Note: every value here is a machine-learned estimate of the named method's result; none was calculated or measured. Some random noise has been added.

Modelling an interstitial Fe atom with substitutional N on the O site as its nearest neighbour in HfO2 (P21/c) with ML-predicted HSE06, one finds that the binding energy (neutral pair relative to its separate neutral parts, positive if bound) is 4.0 eV.
We consider an interstitial O atom at the Si(001) face beneath a layer of W (remark: an idealized interface), for which the ML-predicted r2SCAN segregation energy (minimum dopant energy over interface sites minus its energy within the semiconductor) is -0.47 eV.
In the ML-predicted r2SCAN description of a substitutional Se atom in the interfacial region of Hf2Pd/Si(001) (remark: an idealized interface), the segregation energy is -2.31 eV.
The predicted segregation energy per dopant atom for Bi occupying one Si site at the buried interface of NiGe-covered SiGe(001) (remark: an idealized interface), using ML-predicted r2SCAN, is -1.1 eV.
Within ML-predicted r2SCAN, the bulk-to-interface segregation energy for an interstitial Ru atom in the interfacial region of Sc (hcp)/Ge(001) (remark: an idealized interface) comes to about -1.8 eV.
